Surrogate-model predictions

ML-estimated r²SCAN+rVV10 predicts that NaCl-type ThP (100)/cubic PtP₂ (100) (remark: this method failed a lab check: work of separation) has a work of separation of 2.3 J/m².